Estimates, from a fitted model

Table. ML-estimated thermal conductivity k [W m⁻¹ K⁻¹].
Lu2C2S7: 2.2
RbLaSn2O6: 3.8
Ca1.004Mg0.982Fe0.0099Zn0.0011Sb0.003C2O6: 5.6
In0.7Yb1.3Si2O7: 4.0
chalcopyrite MnSnAs2: 5.6
Ba5Al2F16: 2.0
Ba2.1Cd4.9F12Br2: 1.1
KZnBi (#216): 2.1
Ba2GdVO6: 2.4
SrK2ZrBi2Se7: 0.54
In2SiO5: 6.0
CeOs4O12: 5.3
EuTaAsO (#129): 3.5
CaCuGeO4 (#62): 3.3
KDyCdSe3: 1.2
MnCdO2: 4.9